According to ML-HSE, monoclinic TiTa2MoO10 [P2_1, No. 4] has a predicted smallest direct band-gap energy Eg,dir of 3.8 eV.
According to ML-r²SCAN, orthorhombic Sc3Mg4Si4 [Immm, No. 71] has a bulk modulus B of 77 GPa.
According to ML-r²SCAN, monoclinic SrTi3Cd3Ga4O16 [C2/c, No. 15] has an elastic modulus c11 of 222 GPa.
According to ML-r²SCAN, orthorhombic SrCdCuO3 [Imm2, No. 44] has a compressional wave velocity of 5.3 km s⁻¹.